Estimates, from a fitted model

For each compound: ML-estimated average atomic volume [Å³/atom]; ML-estimated Debye temperature [K]; ML-estimated thermal conductivity [W/(m K)]; ML-estimated polycrystalline bulk modulus [GPa]; ML-estimated formation enthalpy [eV/atom]
rhenium iodide Re$_{3}$I$_{8}$ is 36 110 1.05 13.8 -0.18
Ba17Lu16Zn8Pt4O57 is 14.4 340 1.42 134 -2.96
thallium cobalt bromide Tl$_{2}$CoBr$_{4}$ is 32 110 0.482 15.4 -0.83
CsNiAsO$_{4}$ is 16.9 290 2.42 46.7 -1.68
SbOs is 18.5 250 15.4 164 0.07
MnBH$_{8}$O$_{6}$Cs$_{2}$F$_{4}$ is 12.6 240 1.03 20.5 -1.84
Cu-Mn-Pb compound Cu$_{2}$MnPb is 15.7 170 20.7 83 0.05
Er-Mg-Cu compound ErMgCu$_{4}$ is 15.5 290 40.4 98 -0.24
Sn$_{5}$CoH$_{6}$O$_{4}$ is 14.5 230 8.6 30.7 -0.66
titanium copper silicide TiCuSi$_{2}$ is 13.9 570 25.5 139 -0.48
gadolinium nickel boride GdNi$_{2}$B$_{2}$ is 12.3 380 21.9 141 -0.53
Sb0.3Bi5.7Cl7 is 31 130 0.55 24.4 -0.73
NbPCl$_{8}$O is 27 170 0.90 9.2 -1.30
Na$_{18}$Li$_{5}$FeS$_{3}$O$_{22}$ is 12.4 440 2.13 52 -1.96
CsH$_{3}$O$_{3}$Si$_{5}$ is 17.9 290 2.95 20.5 -0.99
FeAg7C7O3 is 15.7 210 1.26 54 0.12
Nd-Ba-Co compound Nd$_{16}$Ba$_{3}$Co$_{10}$ (P$\bar{6}$2m, no. 189) is 29 150 1.89 31.0 -0.08
CaZnAsF is 17.8 350 2.66 66 -2.00
Ag$_{2}$Ge$_{3}$Mo$_{3}$O$_{16}$ is 12.9 320 1.65 78 -1.71
Cs2SrH2S2O9 is 15.7 250 0.86 29.2 -2.03
CdSiIn is 22 210 28.1 58 0.06
YbEu$_{3}$H$_{2}$N$_{9}$O$_{5}$ is 12.3 330 3.76 72 -1.35
BaNa2V4O12 is 14.9 340 1.69 39.5 -2.55
Y$_{2}$B$_{2}$P$_{2}$S$_{11}$ is 21 300 1.85 37.1 -1.00
Li$_{2}$P$_{7}$H$_{27}$O$_{9}$ is 10.5 330 1.56 12.6 -0.76
SrTbF6 is 13.5 300 1.94 65 -4.08
(NH4)2SnBr6 is 17.5 170 1.07 12.1 -0.61
CsGa$_{3}$As$_{6}$O$_{20}$ is 13.7 400 3.98 59 -1.71
R-3 Y6Ba8OF32 is 15.6 320 2.28 69 -4.30
Sr$_{2}$Y$_{2}$PtCuO$_{8}$ is 13.3 400 1.94 130 -2.63
MgH8C5O5 is 9.2 390 2.88 18.7 -0.84
KH4OsO2F5 is 11.8 260 1.18 24.0 -1.71